Estimates for ideal, clean interfaces

Compound; Theory; Remark; Work of separation [J/m²]
hexagonal NbAu₂ (101̄1) on W5Si3-type V₅Si₃ (101); estimated r²SCAN+rVV10; -; 3.52
B1 HoS (100) on B2 PrHg (111); estimated r²SCAN+rVV10; -; 1.25
cubic GaN (110) on cubic KCl (110); estimated r²SCAN+rVV10; -; 0.72
hexagonal TaB₂ (0001) on H-phase Ti₂AlN (0001); estimated r²SCAN+rVV10; -; 7.53
Cmcm Fe3Al2Si4(010) on I4/mcm Mo5Si3(101); estimated r²SCAN+rVV10; -; 3.76
cubic ScSb (100) on trigonal CaCd₂As₂ (101̄1); estimated r²SCAN+rVV10; this method failed a lab check: work of separation; 0.75
tetragonal WSi₂ (001) on cubic LaPd₃ (100); estimated r²SCAN+rVV10; -; 4.1
C2/m TaSb2(001) on Im-3m V(111); estimated r²SCAN+rVV10; -; 3.89
pyrochlore Bi₂Ir₂O₇ (100) on tetragonal Nb₅Te₄ (110); estimated r²SCAN+rVV10; -; 1.23
I-42m Cu2CdGeSe4(001) on F-43m BeTe(100); estimated r²SCAN+rVV10; -; 0.88
orthorhombic NbB (001) on hexagonal Mg (101̄1); estimated r²SCAN+rVV10; -; 2.46
monoclinic Ir₄Si₅ (100) on hexagonal PdTe (0001); estimated r²SCAN+rVV10; -; 2.25
Zr (0001) on a Zr-terminated Zr₂SnC (0001) (211 MAX structure) substrate; estimated r²SCAN+rVV10; this method has passed no lab check, and failed one on pairs that react; 3.48
Pm-3m LaPd3(111) on P-3m1 Er2O2Se(0001); estimated r²SCAN+rVV10; this method failed a lab check: work of separation; 1.21
cubic BaNbO₃ (100) on trigonal Ni₂In₃ (011̄1); estimated r²SCAN+rVV10; -; 1.29
I4/mcm Pt3Ge(101) on Fm-3m LiF(100); estimated r²SCAN+rVV10; this method failed a lab check: work of separation; 0.38
tetragonal ZnF₂ (110) on cubic CdSe (110); estimated r²SCAN+rVV10; -; 0.36
hexagonal TaSi₂ (101̄0) on CaCu5-type YCo₅ (101̄0); estimated r²SCAN+rVV10; -; 4.97
hexagonal Dy (101̄1) on cubic KCl (100); estimated r²SCAN+rVV10; this method failed a lab check: work of separation; 0.35
cubic Sr₃SnO (100) on pyroxene-type BiGaO₃ (100); estimated r²SCAN+rVV10; this method failed a lab check: work of separation; 2.09
hexagonal Hf₅Si₃ (0001) on face-centered cubic Rh (111); estimated r²SCAN+rVV10; -; 5.11
cubic AuZn (110) on orthorhombic YGe (001); estimated r²SCAN+rVV10; -; 2.06
face-centered cubic Au (111) on orthorhombic BaCO₃ (100); estimated r²SCAN+rVV10; this method failed a lab check: work of separation; 0.57
tetragonal Dy₂O₂Te (103) on hexagonal PrBr₃ (101̄1); estimated r²SCAN+rVV10; -; 0.55
R-3m Ti8C5(0001) on Fm-3m LaSe(100); estimated r²SCAN+rVV10; -; 2.04
P2/c InTaO4(110) on R-3m KPrS2(10-14); estimated r²SCAN+rVV10; -; 0.88
I4/mcm Ni2B(101) on I4/mcm W5Si3(110); estimated r²SCAN+rVV10; -; 5.23
orthorhombic Pd₇Se₄ (010) on hexagonal Nb₅N₆ (101̄2); estimated r²SCAN+rVV10; -; 2.19
face-centered cubic Pb (100) on tetragonal Mo₅Si₃ (100); estimated r²SCAN+rVV10; -; 2.37
Na (110) on a Si₂N₂O (010) (sinoite structure) substrate; estimated r²SCAN+rVV10; this method failed its lab check; 1.41
cubic HoTe (100) on cubic ZrRu (100); estimated r²SCAN+rVV10; -; 2.6
hexagonal LaGa₂ (101̄1) on hexagonal SrCuAs (0001); estimated r²SCAN+rVV10; this method failed a lab check: work of separation; 0.79